Estimated by a model fitted to DFT

- P6/mmm NbB2(0001) on R-3m AgScO2(11-20): ML-estimated r2SCAN+rVV10 (remark: this method failed a lab check: work of separation) ideal work of separation (W_sep) 2.97 J/m2
- cubic YIr2(100) covered by tetragonal NbPd3(001): ML-estimated r2SCAN+rVV10 ideal work of separation (W_sep) 5.08 J/m2
- tetragonal Bi2O2Te(101) covered by tetragonal Bi2O2Se(101): ML-estimated r2SCAN+rVV10 ideal work of separation (W_sep) 1.25 J/m2
- tetragonal LaOF(001) covered by trigonal CaZn2As2(10-11): ML-estimated r2SCAN+rVV10 ideal work of separation (W_sep) 1.04 J/m2
- trigonal Mg4Nb2O9(0001) covered by cubic LaZn(100): ML-estimated r2SCAN+rVV10 (remark: this method failed a lab check: work of separation) ideal work of separation (W_sep) 1.38 J/m2
- P6/mmm LaCu2(10-10) on Pm-3m TiRe(110): ML-estimated r2SCAN+rVV10 ideal work of separation (W_sep) 3.69 J/m2
- tetragonal CaHCl(001) covered by cubic Al(110): ML-estimated r2SCAN+rVV10 (remark: this method failed a lab check: work of separation) ideal work of separation (W_sep) 0.23 J/m2
- film of Hf(0001) on ThO2(111): ML-estimated r2SCAN+rVV10 (remark: this method failed a lab check: a work of adhesion's change between two substrates) separation work 1.64 J/m2
- tetragonal MnPt(110) covered by orthorhombic YSi(001): ML-estimated r2SCAN+rVV10 ideal work of separation (W_sep) 2.84 J/m2
- orthorhombic Rb2S3(010) covered by orthorhombic CoB(210): ML-estimated r2SCAN+rVV10 (remark: this method failed a lab check: work of separation) ideal work of separation (W_sep) 1.29 J/m2
- cubic AuZn(110) covered by cubic TiRe(100): ML-estimated r2SCAN+rVV10 ideal work of separation (W_sep) 3.48 J/m2
- rhombohedral LiCoO2(10-14) covered by tetragonal Mo3B2(100): ML-estimated r2SCAN+rVV10 (remark: this method failed a lab check: work of separation) ideal work of separation (W_sep) 2.67 J/m2
- film of Ce(111) on NbB(111): ML-estimated r2SCAN+rVV10 (remark: this method has passed no lab check, and failed one on pairs that react) separation work 3.44 J/m2
- tetragonal RbAlF4(100) covered by monoclinic CaAl4O7(110): ML-estimated r2SCAN+rVV10 ideal work of separation (W_sep) 1.37 J/m2
- tetragonal Sr2ZnN2(001) covered by cubic ErMg(100): ML-estimated r2SCAN+rVV10 (remark: this method failed a lab check: work of separation) ideal work of separation (W_sep) 2.28 J/m2
- tetragonal CaGeN2(110) covered by hexagonal NiSb(10-10): ML-estimated r2SCAN+rVV10 (remark: this method failed a lab check: work of separation) ideal work of separation (W_sep) 0.97 J/m2